## monoclinic F₅MnSr in Cc
ML-r2SCAN+U+rVV10 results
estimated band gap: 2.14 eV